tetragonal Hg₂GeSiS₄ in I-42m, (102) surface; ML-DFT (r2SCAN); adsorption energy of CO calculated with the r²SCAN functional: -0.38 eV
MgNi3 in I4/mmm, (301) surface; ML-DFT (r2SCAN); adsorption energy E_ads of H at the r2SCAN level: -0.84 eV
Pd4Al3Ga in I4/mmm, (411) surface; an ML model of the study of adsorption in HSE06+D4 (starting from r2SCAN's structures); hydrogen adsorption energy E_ads at the HSE06-D4 level: -0.36 eV
Sc2FeIr5B2 in P4/mbm, (110) surface; ML-RPBE; adsorption energy of atomic hydrogen at the GGA-RPBE level: -0.79 eV
rhombohedral Au₃Sn₄ in R-3m, (10-11) surface; ML-RPBE; adsorption energy of atomic oxygen at the GGA-RPBE level: 0.95 eV
tetragonal YMoGa in I4/mmm, (001) surface; ML-RPBE; adsorption energy of atomic hydrogen at the GGA-RPBE level: -0.24 eV
tetragonal Ga₆Fe₂Co₇Ru in P4/mmm, (100) surface; ML-RPBE; adsorption energy of atomic carbon at the GGA-RPBE level: 1.41 eV
Mn3MoS4 in P-42m, (001) surface; ML-BEEF-vdW, on RPBE's structures; adsorption energy ΔE_H calculated with the BEEF-vdW functional: 0.60 eV
triclinic Ga₁₀Sb₆Pb₄S₅ in P1, (001) surface; ML-RPBE; adsorption energy of atomic hydrogen at the GGA-RPBE level: 0.26 eV
tetragonal MnTa₂TiMo₄ in P4/mmm, (001) surface; ML-RPBE; adsorption energy of atomic nitrogen at the GGA-RPBE level: -2.14 eV
Fe3Ir2Pd in P4/mmm, (101) surface; ML-RPBE; adsorption energy of atomic chlorine at the GGA-RPBE level: -1.20 eV
hexagonal TaSn in P6₃/mmc, (0001) surface; ML-DFT (r2SCAN); adsorption energy of H₂O calculated with the r²SCAN functional: -0.80 eV